hafnium scandium aluminum antimonide Hf7Sc12AlSb12 (Pbam, #55) by ML-r2SCAN+rVV10 → estimated E_g 0.00 eV